| Formula | Symmetry | Case | Functional | Lattice thermal conductivity κ$_{pure}$ of isotopically pure material [W/mK] |
|---|---|---|---|---|
| ScCsO$_2$ | No. 194 | at T = 300 K | ML-r2SCAN | 7 |
| ZnTl$_2$GeTe$_4$ | No. 1 | at T = 300 K | ML-r2SCAN+rVV10 | 0.32 |